# Output of a DFT surrogate for possibly hypothetical materials (not first-principles results)

At the ML-r2SCAN level, Sc3Y on amorphous HfO2 (remark: a learned potential made the glass; this method failed a lab check) shows an eWF of 3.3 eV. According to ML-HSE06, ordered Zn₀.₅Mg₀.₅Se(010) surface (#8) (from the bulk band edges) has an ionisation energy of 6.6 eV. At the ML-r2SCAN with HSE06 band edges level, the InP(110)–V₃Pt interface (remark: this method failed a lab check) shows a barrier height Φ_Bn of 0.4 eV. According to ML-r2SCAN, BaPt on amorphous ZrO2 (remark: a learned potential made the glass; this method failed a lab check) has an eWF of 3.6 eV. At the ML-r2SCAN level, YbCuAl₂ (#166) shows an enthalpy of formation of -0.4 eV/atom. According to ML-r2SCAN+rVV10, a Ni₃S₂(01-12)/BaSnO₃(110) junction (remark: this method failed a lab check) has a work of separation of 1.4 J m-2. At the ML-HSE06 level, ZnZrS₃ (#164) shows a predicted VBM–CBM gap of 1.7 eV. According to ML-r2SCAN with hybrid band edges, amorphous Y0.7Zr0.3O1.41N0.16 on Si3Ge (remark: a learned potential made the glass; this method failed a lab check) has a conduction band offset E_c(Y₀.₇Zr₀.₃O₁.₄₁N₀.₁₆) − E_c(Si₃Ge) of 1.7 eV. According to ML-BEEF-vdW, on RPBE's structures, Ca₂Mg₂Ga₇PPd₇(130) surface (#71) has an energy of adsorption E_ad of hydrogen at the BEEF-vdW level of -0.2 eV. According to ML-r2SCAN+rVV10 with HSE06 band edges, Im-3m K(100) on P-4m2 Si3Ge(210) [diamond structure (310)], fit 4 (remark: this method failed a lab check) has a barrier height Φ_Bn of 0.6 eV. At the ML-r2SCAN level, LaZn (#142) shows a modulus of rigidity (G) of 23 GPa. According to ML-r2SCAN, S in dilute solid solution in tin (#141) has a solution energy E_sol (elemental solute reference) of 0.0 eV. According to ML-r2SCAN+rVV10 and HSE06, Cs3AgSn4 (Pmmn) has a static relative permittivity of 12. According to ML-r2SCAN, Rb₄SnO₃(010) surface (#9) (from the bulk band edges) has an ionisation energy of 2.2 eV. According to ML-r2SCAN, LaTa on amorphous SiO2 (remark: a learned potential made the glass) has an unrelaxed W_sep of 2.3 J m-2. According to ML-r2SCAN+U, Nb₂Ta₄O₉ (#165) has an enthalpy of formation of -2.6 eV/atom.